{"formula": "spinel-type ZnAl2O4 (001) covered by Mo (110)", "xc": "ML-r²SCAN+rVV10", "remark": "this method failed a lab check", "work of separation [J m⁻²]": 1.3}
{"formula": "CuAl2-type Ta2Si (112) covered by Cu3Au (111)", "xc": "ML-r²SCAN+rVV10", "remark": "this method failed a lab check", "work of separation [J m⁻²]": 3.4}
{"formula": "tungsten carbide-type MoC (10−10) covered by Nb (110)", "xc": "ML-r²SCAN+rVV10", "remark": "this method failed a lab check", "work of separation [J m⁻²]": 5.8}
{"formula": "Ti-terminated aluminium diboride-type TiB2 (0001) covered by Ag (111)", "xc": "ML-r²SCAN+rVV10", "remark": "this method failed a lab check", "work of separation [J m⁻²]": 3.4}
{"formula": "CuAl2-type Ni2B (101) covered by Sb (0001)", "xc": "ML-r²SCAN+rVV10", "remark": "this method failed a lab check", "work of separation [J m⁻²]": 2.0}
{"formula": "Na(110) on Li2SiO3(100) (lithium metasilicate structure)", "xc": "ML-r²SCAN+rVV10", "remark": "this method failed a lab check", "work of separation [J m⁻²]": 0.3}
{"formula": "Fe(110) on LiAlO2(100) (γ-LiAlO2 structure)", "xc": "ML-r²SCAN+rVV10", "remark": "this method failed a lab check", "work of separation [J m⁻²]": 0.8}
{"formula": "In2O3 (01−12) (corundum type) covered by Cu3Au (111)", "xc": "ML-r²SCAN+rVV10", "remark": "this method failed a lab check", "work of separation [J m⁻²]": 1.6}
{"formula": "FeSi-type CoSi (001) covered by AgMg (110)", "xc": "ML-r²SCAN+rVV10", "remark": "this method failed a lab check", "work of separation [J m⁻²]": 2.3}
{"formula": "wolframite-type InTaO4 (010) covered by Pb (111)", "xc": "ML-r²SCAN+rVV10", "remark": "this method failed a lab check", "work of separation [J m⁻²]": 0.7}
{"formula": "rock salt-type BaO (001) covered by Sn (100)", "xc": "ML-r²SCAN+rVV10", "remark": "this method failed a lab check", "work of separation [J m⁻²]": 0.7}
{"formula": "berlinite-type GaPO4 (01−12) covered by K (110)", "xc": "ML-r²SCAN+rVV10", "remark": "this method failed a lab check", "work of separation [J m⁻²]": 1.2}
{"formula": "orthorhombic perovskite-type YAlO3 (001) covered by Pb (001)", "xc": "ML-r²SCAN+rVV10", "remark": "this method failed a lab check", "work of separation [J m⁻²]": 0.5}
{"formula": "B-terminated aluminium diboride-type ScB2 (0001) covered by Co (0001)", "xc": "ML-r²SCAN+rVV10", "remark": "this method failed a lab check", "work of separation [J m⁻²]": 5.3}
{"formula": "AgMg(110) on Pt2Si(112) (ThH2 structure)", "xc": "ML-r²SCAN+rVV10", "remark": "this method failed a lab check", "work of separation [J m⁻²]": 2.7}
{"formula": "Na(110) on TaC(001) (rock salt structure)", "xc": "ML-r²SCAN+rVV10", "remark": "this method failed a lab check", "work of separation [J m⁻²]": 0.9}